Estimated by a model fitted to DFT

When an Imma Ca3GeO(011)/P6_3mc ZnO(0001)A junction is calculated with ML-predicted r2SCAN+rVV10, the ideal work of separation (W_sep) is 3.2 J m⁻².
When a P6_3/mmc AuSn(0001)/I4/mcm CuAl2(110) junction is calculated with ML-predicted r2SCAN+rVV10, the ideal work of separation (W_sep) is 2.48 J m⁻².
When Im-3m K(110) on Cmc21 WP2(111) is calculated with ML-predicted r2SCAN+rVV10, the ideal work of separation (W_sep) is 1.11 J m⁻².
When Immm V3B4(001) on R-3c AlF3(01-12) is calculated with ML-predicted r2SCAN+rVV10 (remark: this method failed a lab check: work of separation), the ideal work of separation (W_sep) is 0.7 J m⁻².